README: all listed values are machine-learned estimates of what the stated method would give and should not be cited as calculations or measurements. Some random noise has been added.

ML-estimated r2SCAN+rVV10 puts the relaxed separation work for an interface holding 1.0e15 S atoms per square centimetre between Zr (0001) and La2O3 (0001) (remark: this method failed a lab check: a work of adhesion's change between two substrates) at 1.04 J m-2.
Using ML-estimated r2SCAN, we find that the relaxed separation work (lower of the values for leaving the impurity on the film or on the substrate) for In (101) on YAlO3 (100) with 11.4 H atoms per square nanometre where the two meet (remark: not checked against measurements) is 0.11 J m-2.
Q: What is the ML-estimated r2SCAN+rVV10 work of separation (relaxed, with the impurity staying on whichever surface gives the lower energy) for VN (001) coated with Ag (111), with 2.4e14 atoms/cm² of C at the boundary (remark: this method has passed no lab check, and failed one on pairs that react)? A: about 1.6 J m-2.
Using ML-estimated r2SCAN+rVV10, we find that the work of separation (relaxed separated slabs minus the joined interface, per unit area, with the impurity on its preferred side) for Pd (111) in contact with PdCoO2 (01-12) across an interface containing an amount of Mg equivalent to 0.19 ML (remark: this method has passed no lab check, and failed one on pairs that react) is 2.2 J m-2.
In the case of a layer of Re (0001) on a substrate of MoSi2 (001) with an amount of Zr equivalent to 0.18 ML sandwiched between them (remark: not checked against measurements), the relaxed work of separation (cost per unit area of detaching the film, with the impurity on the more favourable face) from ML-estimated r2SCAN is 3.5 J m-2.
For the Ga (010)/WSi2 (001) interface after the addition of Zr at a coverage of 1.20 ML (remark: not checked against measurements), we find the ML-estimated r2SCAN work of separation after relaxation to be 3.1 J m-2.
With exchange and correlation described by ML-estimated r2SCAN+rVV10, the relaxed separation work (lower of the values for leaving the impurity on the film or on the substrate) for Mg (0001) in contact with YOF (0001) across an interface containing S impurities at 3.5e14 cm⁻² (remark: this method failed a lab check: a work of adhesion's change between two substrates) is 0.40 J m-2.
The relaxed adhesion energy (work per area to split the interface, minimized over which surface keeps the impurity) that ML-estimated r2SCAN+rVV10 assigns to a layer of In (101) on a substrate of Ta-ended Ta2N (0001) with B at 0.85 monolayer coverage sandwiched between them (remark: this method has passed no lab check, and failed one on pairs that react) is about 2.2 J m-2.
Modelling Ag (111) on OsO2 (101) with B at a dose of 8.2e14 cm^-2 between them (remark: not checked against measurements) with ML-estimated r2SCAN, one finds that the relaxed separation energy per unit area is 0.54 J m-2.
For an overlayer of NiAl (110) on TiB (210) with 6.4 atoms/nm² of H at the buried interface (remark: not checked against measurements), ML-estimated r2SCAN gives the work of separation as 2.6 J m-2.
For an interface holding 4.9 atoms of Al per square nanometre between Al (111) and Zr-ended ZrB2 (0001) (remark: not checked against measurements), we find the ML-estimated r2SCAN impurity-modified work of separation to be 2.48 J m-2.
With ML-estimated r2SCAN, the relaxed film-substrate work of separation for the Bi (0001)/MgO (001) boundary decorated with 5.7 atoms/nm² of N (remark: not checked against measurements) is about 0.1 J m-2.
